tetragonal TiThO4 (I4_1/a, no. 88) by ML-DFT (r2SCAN) -> direction-averaged phonon thermal conductivity of the isotopically pure crystal at 300 K from the Boltzmann transport equation with r2SCAN 6 W m⁻¹ K⁻¹
monoclinic SnSrSe2 (P2_1/c, no. 14), temperature: 300 by ML-r²SCAN+rVV10 -> direction-averaged phonon thermal conductivity of the isotopically pure crystal at 300 K from the Boltzmann transport equation with r2SCAN 1.7 W m⁻¹ K⁻¹
Sc4B6O15 (C2/c) by ML-DFT (r2SCAN) -> direction-averaged phonon thermal conductivity of the isotopically pure crystal at 300 K from the Boltzmann transport equation with r2SCAN 6 W m⁻¹ K⁻¹
tetragonal ZnBaPF (P4/nmm, no. 129), calculated at 300 K by ML-DFT (r2SCAN) -> κ_L (isotopically pure) 5 W m⁻¹ K⁻¹
K7InSbP21 (P-1), at 300 K by ML-DFT (r2SCAN) -> κ_L (isotopically pure) 0.4 W m⁻¹ K⁻¹
MnCuNiBiF11 (R-3), at 300 K by ML-r²SCAN+U -> κ_L (isotopically pure) 2.1 W m⁻¹ K⁻¹
tetragonal ZnMg2N2 (I4/mmm, no. 139), calculated at 300 K by ML-DFT (r2SCAN) -> κ_L (isotopically pure) 23 W m⁻¹ K⁻¹
cubic ZrCa6S8 (Fm-3m, no. 225) by ML-r²SCAN+rVV10 -> direction-averaged phonon thermal conductivity of the isotopically pure crystal at 300 K from the Boltzmann transport equation with r2SCAN 6 W m⁻¹ K⁻¹
Fr2WSe4 (Pnma), temperature: 300 by ML-r²SCAN+rVV10 -> direction-averaged phonon thermal conductivity of the isotopically pure crystal at 300 K from the Boltzmann transport equation with r2SCAN 0.32 W m⁻¹ K⁻¹
tetragonal SnCdTl2Te4 (I-42m, no. 121), calculated at 300 K by ML-r²SCAN+rVV10 -> κ_L (isotopically pure) 0.4 W m⁻¹ K⁻¹
monoclinic Sn2La2O5 (P2_1/m, no. 11) by ML-DFT (r2SCAN) -> direction-averaged phonon thermal conductivity of the isotopically pure crystal at 300 K from the Boltzmann transport equation with r2SCAN 3.1 W m⁻¹ K⁻¹
Ba3Sr3Ni4O10 (Immm), at 300 K by ML-r²SCAN+U -> κ_L (isotopically pure) 3 W m⁻¹ K⁻¹
trigonal Bi2Sr3 (P-3m1, no. 164), calculated at 300 K by ML-r²SCAN+rVV10 -> κ_L (isotopically pure) 1.1 W m⁻¹ K⁻¹
Li5Co2MnO8 (P1), at 300 K by ML-r²SCAN+U -> κ_L (isotopically pure) 13 W m⁻¹ K⁻¹
K2NaTlAs2 (Ibam), at 300 K by ML-r²SCAN+rVV10 -> κ_L (isotopically pure) 1.2 W m⁻¹ K⁻¹
orthorhombic Sn2Ba3O7 (Cmc2_1, no. 36), calculated at 300 K by ML-DFT (r2SCAN) -> κ_L (isotopically pure) 2.9 W m⁻¹ K⁻¹
orthorhombic W2Li2O7 (Imm2, no. 44) by ML-DFT (r2SCAN) -> direction-averaged phonon thermal conductivity of the isotopically pure crystal at 300 K from the Boltzmann transport equation with r2SCAN 5 W m⁻¹ K⁻¹
SrBi2Ta2O9 (Cmc21) by ML-DFT (r2SCAN) -> direction-averaged phonon thermal conductivity of the isotopically pure crystal at 300 K from the Boltzmann transport equation with r2SCAN 1.6 W m⁻¹ K⁻¹
marcasite NaO2, calculated at 300 K by ML-DFT (r2SCAN) -> κ_L (isotopically pure) 2.8 W m⁻¹ K⁻¹
rhombohedral ZnHgSeS (R3m, no. 160) by ML-DFT (r2SCAN) -> direction-averaged phonon thermal conductivity of the isotopically pure crystal at 300 K from the Boltzmann transport equation with r2SCAN 1.8 W m⁻¹ K⁻¹
tetragonal B2SbP (I-42d, no. 122), calculated at 300 K by ML-r²SCAN+rVV10 -> κ_L (isotopically pure) 197 W m⁻¹ K⁻¹
rhombohedral Mn2GeIrO6 (R3, no. 146), calculated at 300 K by ML-DFT (r2SCAN) -> κ_L (isotopically pure) 8 W m⁻¹ K⁻¹
triclinic Ti2Zr3Li2O11 (P-1, no. 2) by ML-DFT (r2SCAN) -> direction-averaged phonon thermal conductivity of the isotopically pure crystal at 300 K from the Boltzmann transport equation with r2SCAN 4 W m⁻¹ K⁻¹
rhombohedral Cr3AlZn2Se8 (R-3m, no. 166), calculated at 300 K by ML-DFT (r2SCAN) -> κ_L (isotopically pure) 12 W m⁻¹ K⁻¹
Cs3V5O14 (P31m) by ML-r²SCAN+rVV10 -> direction-averaged phonon thermal conductivity of the isotopically pure crystal at 300 K from the Boltzmann transport equation with r2SCAN 1.0 W m⁻¹ K⁻¹
cubic MnBa2TeO6 (Fm-3m, no. 225), calculated at 300 K by ML-r²SCAN+U -> κ_L (isotopically pure) 6 W m⁻¹ K⁻¹
orthorhombic RbC2N2I3 (Pmmn, no. 59) by ML-DFT (r2SCAN) -> direction-averaged phonon thermal conductivity of the isotopically pure crystal at 300 K from the Boltzmann transport equation with r2SCAN 0.5 W m⁻¹ K⁻¹
tetragonal ZnSiAs2 (I-42d, no. 122), temperature: 300 by ML-r²SCAN+rVV10 -> direction-averaged phonon thermal conductivity of the isotopically pure crystal at 300 K from the Boltzmann transport equation with r2SCAN 24 W m⁻¹ K⁻¹
HgZnSe2 (P3m1), at 300 K by ML-r²SCAN+rVV10 -> κ_L (isotopically pure) 1.3 W m⁻¹ K⁻¹
hexagonal PbLi6Se4 (P6_3mc, no. 186), calculated at 300 K by ML-r²SCAN+rVV10 -> κ_L (isotopically pure) 1.2 W m⁻¹ K⁻¹
triclinic Rb4GeO4 (P-1, no. 2), calculated at 300 K by ML-DFT (r2SCAN) -> κ_L (isotopically pure) 0.7 W m⁻¹ K⁻¹
monoclinic PbLu4Ge2O12 (C2/m, no. 12), temperature: 300 by ML-DFT (r2SCAN) -> direction-averaged phonon thermal conductivity of the isotopically pure crystal at 300 K from the Boltzmann transport equation with r2SCAN 9 W m⁻¹ K⁻¹